compound	method	remark	n-type Schottky barrier height [eV]
P63/mmc Be(0001) on Pm-3m KZnF3(100)	ML-r2SCAN+rVV10 with HSE06 band edges	this method failed a lab check	3.11
C49 ZrSi2(001) on top of tetragonal InGaSb2(001) [zincblende (100)]	ML-r2SCAN+rVV10 with HSE06 band edges	this method failed a lab check	0.16
orthorhombic MoP2(010) on top of orthorhombic K2PtS2(001)	ML-r2SCAN+rVV10 with HSE06 band edges	this method failed a lab check	1.88
Pm-3m ScRh3(110) on P63mc InN(11-20)	ML-r2SCAN+rVV10 with HSE06 band edges	this method failed a lab check	-0.71
hexagonal SrPd5(0001) on top of trigonal SrZn2P2(0001)	ML-r2SCAN+rVV10 with HSE06 band edges	this method failed a lab check	0.78
B2 HoMg(110) on top of monoclinic Ca3V2O8(11-2)	ML-r2SCAN+rVV10 with HSE06 band edges	this method failed a lab check; 4f levels left out	0.51
rock-salt InTe(100) on top of hexagonal ZnO(11-20)	ML-r2SCAN+rVV10 with HSE06 band edges	this method failed a lab check	0.15
tetragonal MoSi2(110) on top of orthorhombic InGaN2(100) [wurtzite (11-20)]	ML-r2SCAN+rVV10 with HSE06 band edges	this method failed a lab check	-0.21
monoclinic MoO2(010) on top of tetragonal AgInS2(101)	ML-r2SCAN+rVV10 with HSE06 band edges	this method failed a lab check	0.54
cubic CoSi(110) on top of L-Mg2NF(001)	ML-r2SCAN+rVV10 with HSE06 band edges	this method failed a lab check	1.56
Fm-3m Ag(100) on R-3m CdZrN2(01-12)	ML-r2SCAN+rVV10 with HSE06 band edges	this method failed a lab check	0.99
cubic ScPt3(111) on top of cubic CdS(100)	ML-r2SCAN+rVV10 with HSE06 band edges	this method failed a lab check	0.61
P63/mmc Ti(10-10) on P-3m1 Pr2O2S(0001), fit 2	ML-r2SCAN+rVV10 with HSE06 band edges	this method failed a lab check; 4f levels left out	0.63
I41md NbAs(001) on Pnma YScO3(100)	ML-r2SCAN+rVV10 with HSE06 band edges	this method failed a lab check	2.01
cubic SrMg(110) on top of orthorhombic InVO4(010)	ML-r2SCAN+rVV10 with HSE06 band edges	this method failed a lab check	0.73
P-6m2 NbN(10-10) on I-42d CuBSe2(101)	ML-r2SCAN+rVV10 with HSE06 band edges	this method failed a lab check	2.01
rhombohedral Pd20Te7(11-20) on top of rhombohedral RbErO2(10-14)	ML-r2SCAN+rVV10 with HSE06 band edges	this method failed a lab check; 4f levels left out	2.71
rock-salt PaN(110) on top of tetragonal Ba3In2O6(001)	ML-r2SCAN+rVV10 with HSE06 band edges	this method failed a lab check	-0.43
Fm-3m Ni(100) on P-43m Cu3NbS4(100)	ML-r2SCAN+rVV10 with HSE06 band edges	this method failed a lab check	0.93
fcc Ag(100) on top of trigonal MgI2(0001)	ML-r2SCAN+rVV10 with HSE06 band edges	this method failed a lab check	0.88
cubic YSe(100) on top of tetragonal Ba2ZnN2(001), fit 2	ML-r2SCAN+rVV10 with HSE06 band edges	this method failed a lab check	0.19
bcc Nb(110) on top of rhombohedral MgB9N(10-11)	ML-r2SCAN+rVV10 with HSE06 band edges	this method failed a lab check	0.79
tetragonal BaNb4O6(100) on top of monoclinic Ga2O3(100)	ML-r2SCAN+rVV10 with HSE06 band edges	this method failed a lab check	0.13
Fm-3m Pd(110) on F-43m ScAs(110)	ML-r2SCAN+rVV10 with HSE06 band edges	this method failed a lab check	1.02